Approximate values from a learned model for possibly hypothetical materials (not first-principles results).

potassium calcium vanadium oxide KCaVO4 (Pnma) by ML-HSE06 → high-frequency dielectric constant ε∞ 3.02
AgBCdTe3 (Cm) by ML-GW (G0W0 from r2SCAN) → estimated band-gap energy 1.57 eV
Y/GaAs (110) by ML-r2SCAN → interfacial energy σ -3.53 J m-2
Zr3Sc24MoO28 (R-3) by ML-r2SCAN → room-temperature resistivity 80 micro-ohm cm
rubidium scandium chromium sulfide RbScCr2S8 (P-3m1), (0001) surface, from the bulk band edges by ML-r2SCAN → VBM depth below vacuum 4.39 eV
Cl5I2Li3Sn2 (I4/mmm) by ML-r2SCAN+rVV10 → hole effective mass 0.38 m0
Th3VGaO10 (Pc), (30-1) surface, from the bulk band edges by ML-r2SCAN → VBM depth below vacuum 6.75 eV
zirconium nickel stannide (F-43m), Nd substituting for Sn by ML-r2SCAN with HSE06 band edges (remark: further charges may be stable; 4f levels left out) → acceptor level (0/-1) above Ev 0.07 eV
magnesium cadmium selenide MgCdSe2 (P-4m2), Al substituting for Mg by ML-HSE06 (remark: further charges may be stable) → donor level (+1/0) above Ev 2.49 eV
amorphous Sb30Ge7Te55S8 by ML-r2SCAN with HSE06's shift (remark: a learned potential made the glass; this method failed a lab check) → estimated Tauc bandgap Eg 0.69 eV
V6GaNi (Pm-3), (201) surface by ML-r2SCAN → workfunction 4.25 eV
Ta (110) on TiSi (001) by ML-r2SCAN+rVV10 (remark: this method failed a lab check) → W_sep 4.01 J m-2
Cu (001) on rutile-structured TiO2 (110) by ML-r2SCAN+rVV10 with HSE06 band edges → Schottky barrier height for electrons 0.46 eV
Ir alloyed with Ba (T = 900 K) by ML-r2SCAN → free energy of grain boundary segregation -2.64 eV
AuZn/AlGaSb2 (001) by ML-r2SCAN → interfacial energy σ 0.45 J m-2
C16Ge2SnSr4 (Imm2) by ML-r2SCAN → enthalpy of formation -0.15 eV/atom
Cu3Ga8In8MgO28 (P3) by ML-r2SCAN → estimated band-gap energy 0.91 eV
intermetallic Y3Au3Pt4 (I-43d), Au self-interstitial by ML-r2SCAN with HSE06 band edges (remark: further charges may be stable) → donor level (+1/0) above Ev 0.92 eV
ISe4Ta (P-1) by ML-r2SCAN+rVV10 → bulk modulus B 21.8 GPa
Al alloyed with Hf (T = 450 K) by ML-r2SCAN → free energy of grain boundary segregation -0.34 eV
a-Si73C14H13 (at.%, density 2.550 g/cm³) by ML-r2SCAN+rVV10 (remark: a learned potential made the glass) → energy of formation ΔEf 0.23 eV/atom
Ni62Si11B27 metallic glass by ML-r2SCAN (remark: a learned potential made the glass) → density 7.50 g/cm^3
barium lead oxide Ba4Pb3O10 (I4/mmm), antisite Ba on the Pb sublattice by ML-HSE06 (remark: further charges may be stable) → acceptor level (0/-1) above Ev 0.64 eV
intermetallic NaCo9Cu2 (P4/mmm) by ML-r2SCAN → ωp 5.33 eV